Values estimated by a neural network for possibly hypothetical materials:

Calculations on ZnSrB₂O₅ (C2, no. 5) with ML-hybrid DFT (HSE06) yield a high-frequency dielectric constant ε_∞ of 2.77. Calculations on the francium indium chloride Fr₃In₂Cl₉ (P6₃/mmc, no. 194) with ML-r2SCAN+U+rVV10 and HSE06 yield a high-frequency dielectric constant ε_∞ of 2.90.